Rough figures, taken from calculations and perturbed at random

## 4H-carborundum, pair made of O at the C position and As at the Si position (OC–AsSi)
approximate HSE06 results
transition level ε(2+/+) measured from the VBM: 0.89 eV

## α-aluminium oxide, pair made of Ga at the Al position and C at the O position (GaAl–CO)
approximate HSE06 results
pairing energy for C_O (q = +3) + Ga_Al (q = 0) ⇌ (C_O–Ga_Al) (q = +3) (isolated defects minus complex): 0.39 eV

## α-quartz SiO2 [P3221], Al on Si's site next to C on O's site
approximate HSE06 results
remark: Al_Si–C_O(-3) has rearranged away from the named sites; Al_Si–C_O(-3) may not be converged
pairing energy for Al_Si (q = -1) + C_O (q = -2) ⇌ (Al_Si–C_O) (q = -3) (isolated defects minus complex): -1.39 eV

## hafnium zirconate [Pc], pair made of N at the O position and Al at the Zr position (NO–AlZr), modeled as an ordered alloy
approximate HSE06 results
pairing energy for Al_Zr (q = -1) + N_O (q = +2) ⇌ (Al_Zr–N_O) (q = +1) (isolated defects minus complex): 1.21 eV